At the ML-DFT-r2SCAN level, a dilute Ga solute in Mo [Im-3m] shows a solution energy relative to the elemental solute of -0.22 eV.
At the ML-r²SCAN on a learned potential's paths level, Nb vacancy migration in Nb6Mo5Co [Immm] (path: the easiest) shows an Em of 1.18 eV.
According to ML-DFT-r2SCAN, the Lu3Ga9Te14Pt10 (1 2 3) surface [Immm] has a work function Φ of 4.54 eV.
At the ML-DFT-r2SCAN level, Hf7Ta3Mn7Zn14W [P1] shows a plasma energy ħω_p of 1.70 eV.
At the ML-r²SCAN+rVV10 level, glassy Ti–Ge–O (22.7 at.% Ti, 10.7 at.% Ge and 66.7 at.% O) (remark: a learned potential made the glass) shows a formation energy of -2.77 eV/atom.
At the ML-r²SCAN+rVV10 level, lithium(110) deposited on titanium dioxide (101) (anatase type) (remark: this method failed a lab check) shows a separation work of 1.78 J m⁻².
According to ML-r²SCAN+rVV10, the Ta3V (1 1 0) surface [P42/n] has a work function Φ of 4.00 eV.
At the ML-DFT-HSE06 level, Sr2CaAl8ZnO16 [P21] shows a predicted band gap Eg of 5.62 eV.